Estimated by a model fitted to DFT

4H-SiC, In substituting for Si next to an extra, interstitial F atom
functional: ML-predicted HSE06
remark: shallow levels aren't counted
energy of the 0/-2 transition above the valence band top: 1.39 eV

wurtzite GaN [P63mc], extra Mn atom between lattice sites and the P-on-Ga substitution on neighbouring sites
functional: estimated HSE06
remark: shallow levels aren't counted
transition level above valence band (+3/+2): 1.2 eV

wurtzite AlN, nearest-neighbour pair of Sn occupying one Al site and one Ag atom in place of a host Al atom
functional: ML-HSE06
remark: shallow levels aren't counted
+1/0 thermodynamic level (from VBM): 0.73 eV

monoclinic ZrO2, single Zr vacancy in the first coordination shell of the Ca-on-Zr substitution
functional: estimated HSE06
remark: shallow levels aren't counted
transition level above valence band (-2/-4): 2.21 eV